Surrogate-model predictions

With ML-r2SCAN+rVV10, we obtain for P-421c Pd4Se(001) on Fm-3m Co(111) a work of separation of 3.2 J/m².
With ML-r2SCAN+rVV10, we obtain for the YGe(001)/AgBr(110) interface (remark: this method failed a lab check: work of separation) a work of separation of 1.5 J/m².
Calculations on P4/mbm KAlF4(001) on R-3c TeO3(01-12) with ML-r2SCAN+rVV10 yield a work of separation of 0.27 J/m².
Calculations on P6/mmm TaB2(10-11) on Pm-3m FeNi3(111) with ML-r2SCAN+rVV10 yield a work of separation of 4.41 J/m².
With ML-r2SCAN+rVV10, we obtain for Ce(111) on MoC(10−11) (tungsten carbide structure) (remark: this method has passed no lab check, and failed one on pairs that react) a work of separation of 3.48 J/m².
With ML-r2SCAN+rVV10, we obtain for the Y2BiO2(101)/InSe(0001) (P6_3/mmc) interface (remark: this method failed a lab check: work of separation) a work of separation of 0.56 J/m².
With ML-r2SCAN+rVV10, we obtain for the LaSn3(100)/Ca3PN(100) interface (remark: this method failed a lab check: work of separation) a work of separation of 1.43 J/m².
With ML-r2SCAN+rVV10, we obtain for the WB2(0001)/DyH2(111) interface a work of separation of 2.99 J/m².
Calculations on the Ir3Ge7(110)/TaRu(101) interface with ML-r2SCAN+rVV10 yield a work of separation of 3.53 J/m².
Calculations on the ZrC(100)/Sb2Se3(100) interface with ML-r2SCAN+rVV10 (remark: this method failed a lab check: work of separation) yield a work of separation of 0.59 J/m².
Calculations on the YPt2(110)/HfO2(010) (Pbca) interface with ML-r2SCAN+rVV10 (remark: this method failed a lab check: work of separation) yield a work of separation of 2.11 J/m².
Calculations on the CoSi(100)/Zn(0001) interface with ML-r2SCAN+rVV10 yield a work of separation of 2.23 J/m².